Estimated by a model fitted to DFT

ZrSiO4 (I41/amd), Ge migration by the interstitial mechanism, zircon-type, charge 0 by surrogate r2SCAN -> activation energy for migration 0.62 eV